Surrogate-model predictions

SnF3(100) covered by YCu5(0001) was studied in ML-estimated r²SCAN+rVV10 (remark: this method failed a lab check: work of separation), where its ideal work of separation (W_sep) equals 1.5 J m-2. Ir(001) on VB(111) (CrB structure) was studied in ML-estimated r²SCAN+rVV10 (remark: this method has passed no lab check, and failed one on pairs that react), where its separation work equals 6.2 J m-2. Within ML-estimated r²SCAN+rVV10, Zr3O(0001) covered by PtCoO2(0001) is found to have an ideal work of separation (W_sep) of 7 J m-2. Within ML-estimated r²SCAN+rVV10, potassium hydride (110) covered by β-Co(110) (remark: this method failed a lab check: work of separation) is found to have an ideal work of separation (W_sep) of 1.3 J m-2. R-3m NaErS2(0001) on Fm-3m SrCl2(110) was studied in ML-estimated r²SCAN+rVV10, where its ideal work of separation (W_sep) equals 0.5 J m-2. tantalum diboride (0001) covered by iridium oxide (100) was studied in ML-estimated r²SCAN+rVV10, where its ideal work of separation (W_sep) equals 5.3 J m-2. Within ML-estimated r²SCAN+rVV10, a film of Cu3Au(111) on lanthanum hexaboride (111) (calcium hexaboride structure) (remark: this method has passed no lab check, and failed one on pairs that react) is found to have a separation work of 1.7 J m-2. Within ML-estimated r²SCAN+rVV10, a film of zinc(0001) on lanthanum oxychloride (001) (matlockite structure) (remark: this method failed a lab check: a work of adhesion's change between two substrates) is found to have a separation work of 0.3 J m-2. Within ML-estimated r²SCAN+rVV10, zirconium disulfide (0001) covered by Pt3Si(11-1) (remark: this method failed a lab check: work of separation) is found to have an ideal work of separation (W_sep) of 0.9 J m-2. Within ML-estimated r²SCAN+rVV10, C2/c Ba2ZnO3(001) on P-4m2 Ga2AsP(001) [zincblende (100)] is found to have an ideal work of separation (W_sep) of 1.1 J m-2. Im-3m K(111) on C2/c LuNbO4(22-1) was studied in ML-estimated r²SCAN+rVV10 (remark: this method failed a lab check: work of separation), where its ideal work of separation (W_sep) equals 0.7 J m-2. Within ML-estimated r²SCAN+rVV10, holmium(10-10) covered by Pt2Ge3(001) is found to have an ideal work of separation (W_sep) of 3.4 J m-2. Within ML-estimated r²SCAN+rVV10, lutetium(10-10) covered by hafnium diboride (11-20) is found to have an ideal work of separation (W_sep) of 4.9 J m-2. Within ML-estimated r²SCAN+rVV10, tantalum disilicide (10-10) covered by gold(110) is found to have an ideal work of separation (W_sep) of 3.1 J m-2. Within ML-estimated r²SCAN+rVV10, F-43m GaN(110) on Pbam Ca2SnO4(010) is found to have an ideal work of separation (W_sep) of 2.5 J m-2. Within ML-estimated r²SCAN+rVV10, ditellurium pentoxide (001) covered by calcium orthogermanate (100) is found to have an ideal work of separation (W_sep) of 1.2 J m-2. iron palladium (001) covered by scandium trialuminide (100) was studied in ML-estimated r²SCAN+rVV10, where its ideal work of separation (W_sep) equals 4.3 J m-2. zinc(0001) covered by lutetium monosulfide (100) was studied in ML-estimated r²SCAN+rVV10, where its ideal work of separation (W_sep) equals 1.3 J m-2. Within ML-estimated r²SCAN+rVV10, palladium monosilicide (111) covered by Nb6C5(11-1) is found to have an ideal work of separation (W_sep) of 3.1 J m-2. a film of cadmium(0001) on B-terminated molybdenum diboride (0001) (rhombohedral molybdenum diboride structure) was studied in ML-estimated r²SCAN+rVV10 (remark: this method has passed no lab check, and failed one on pairs that react), where its separation work equals 1.4 J m-2. tantalum nitride (10-11) (P-6m2) covered by Pt3Te4(0001) was studied in ML-estimated r²SCAN+rVV10, where its ideal work of separation (W_sep) equals 2.3 J m-2. Within ML-estimated r²SCAN+rVV10, scandium fluoride (110) covered by niobium(110) (remark: this method failed a lab check: work of separation) is found to have an ideal work of separation (W_sep) of 0.8 J m-2. Within ML-estimated r²SCAN+rVV10, VTc(110) covered by silver(100) is found to have an ideal work of separation (W_sep) of 3 J m-2. Within ML-estimated r²SCAN+rVV10, P6/mmm AlB2(10-11) on C2/m NbAs2(20-1) is found to have an ideal work of separation (W_sep) of 2 J m-2. Ba2PCl(10-14) covered by iron(110) was studied in ML-estimated r²SCAN+rVV10 (remark: this method failed a lab check: work of separation), where its ideal work of separation (W_sep) equals 1.7 J m-2. Within ML-estimated r²SCAN+rVV10, BiAlO3(11-20) covered by tantalum hemicarbide (01-11) (remark: this method failed a lab check: work of separation) is found to have an ideal work of separation (W_sep) of 3.1 J m-2. Sb(0001) on B-ended MgB2(10−14) (aluminium diboride structure) was studied in ML-estimated r²SCAN+rVV10 (remark: this method has passed no lab check, and failed one on pairs that react), where its separation work equals 0.6 J m-2. titanium trisulfide (001) covered by silicon(100) was studied in ML-estimated r²SCAN+rVV10, where its ideal work of separation (W_sep) equals 1.4 J m-2. Within ML-estimated r²SCAN+rVV10, chromia(01-12) covered by lanthanum gallate (110) is found to have an ideal work of separation (W_sep) of 1.9 J m-2. Within ML-estimated r²SCAN+rVV10, P4/mbm Ta3B2(110) on F-43m BeSe(110) (remark: this method failed a lab check: work of separation) is found to have an ideal work of separation (W_sep) of 1.9 J m-2. Within ML-estimated r²SCAN+rVV10, palladium(II) selenide (100) covered by Pt6Si5(001) (remark: this method failed a lab check: work of separation) is found to have an ideal work of separation (W_sep) of 2 J m-2. Fd-3m LaNi2(110) on F-43m VFeSb(110) was studied in ML-estimated r²SCAN+rVV10 (remark: this method failed a lab check: work of separation), where its ideal work of separation (W_sep) equals 3.1 J m-2.